Rough figures, taken from calculations and perturbed at random.

The entry for the Fe-on-Al or Fe-on-Ga substitutional defect at the interface of AlAs on (001) GaAs (at a coverage of 1.56 × 10¹⁴ atoms cm⁻²) records the approximate r2SCAN meta-GGA relative energy when substituting for Ga in the 8th GaAs atomic layer (main interface site = 0) as about 0.0 eV.
With the approximate r2SCAN meta-GGA functional, the energy change on moving the impurity from the main interface site to the As site in the 7th atomic layer of GaAs for carbon substituted for arsenic at the interface of AlAs grown on GaAs(001) (at a coverage of 1.56 × 10¹⁴ atoms cm⁻²) works out to about 0.48 eV.
Approximate HSE06 hybrid DFT energy of the interstitial configuration at the interface, measured from the primary interface site for interstitial copper at the interface of germanium grown on (111)-oriented silicon (at a coverage of 1.95 × 10¹⁴ atoms cm⁻²) (remark: another sort of site lies lower): about -0.01 eV.
Approximate HSE06 hybrid DFT E(Si site, 3rd atomic layer of Si) − E(main interface site) for P substituting for Ge or Si at the Si0.5Ge0.5/Si(001) heterointerface (at a coverage of 1.69 × 10¹⁴ atoms cm⁻²) (remark: the alloy is an ordered stand-in): 0.00 eV.
Evaluating the energy with respect to the main interfacial site when replacing silicon in the first atomic layer of Si0.5Ge0.5 for B in place of Ge or Si at the interface of Si0.5Ge0.5 on Si(111) (1.95×10¹⁴ per cm²) (remark: the alloy is an ordered stand-in) with approximate HSE06 hybrid DFT gives about -0.01 eV.
For a system consisting of substitutional B on the Ge site at the GaAs/Ge(001) interface (at a coverage of 1.55 × 10¹⁴ atoms cm⁻²), the approximate HSE06 hybrid DFT relative energy E_rel on a lattice site in the 1st atomic plane of Ge (main interface site taken as zero) is about 0.0 eV.
With the approximate r2SCAN meta-GGA functional, the energy difference ΔE (substitutional site in the 2nd Si atomic plane minus main interfacial site) for substitutional Zn on the Si site at the GaP/Si(001) interface (at a coverage of 1.69 × 10¹⁴ atoms cm⁻²) works out to about 0.52 eV.
For the Fe-on-Al or Fe-on-Ga substitutional defect at the interface of Al0.25Ga0.75As on (001) GaAs (at a coverage of 1.56 × 10¹⁴ atoms cm⁻²), the approximate HSE06 hybrid DFT ΔE (substituting for Ga in bulk Al0.25Ga0.75As, relative to the main interface site) is about 0.03 eV.
For reference, the approximate r2SCAN meta-GGA relative energy E_rel on a lattice site in the 1st atomic plane of Ge (main interface site taken as zero) for C in place of Ge or Si at the interface of Ge on Si(001) (1.69×10¹⁴ per cm²) is about 0.19 eV.
Within approximate r2SCAN meta-GGA, the energy of the interstitial configuration at the interface, measured from the primary interface site for Cl as an interstitial at the interface of Si0.75Ge0.25 on Si(110) (1.19×10¹⁴ per cm²) (remark: the alloy is an ordered stand-in) comes to -0.06 eV.
